Estimated by a model fitted to DFT

Crystal & Theory & Remark & Work of separation [J/m²] \\
\hline
Ni(001) on AlF3(10−10) (rhombohedral trifluoride structure) & ML-predicted r2SCAN+rVV10 & this method failed a lab check: a work of adhesion's change between two substrates & 0.3 \\
Fm-3m Ni(111) on P63/mmc Ti2AlC(0001) & ML-predicted r2SCAN+rVV10 & - & 5.3 \\
PdP$_{2}$O$_{6}$(010) (Pmna)/CsPbCl$_{3}$(100) (Pm$\bar{3}$m) junction & ML-predicted r2SCAN+rVV10 & - & 0.4 \\
HfN(100) (Fm$\bar{3}$m)/RhTe(10$\bar{1}$1) (P6$_{3}$/mmc) junction & ML-predicted r2SCAN+rVV10 & - & 2.5 \\